tetragonal BaRa₂Cu₃O₆ (P4/mmm)
functional: ML-r2SCAN+U
J_s: 0.002 T